## FeNi15In4 (space group P4/mmm)
ML-r²SCAN results
transport spin polarization Pt: 46 %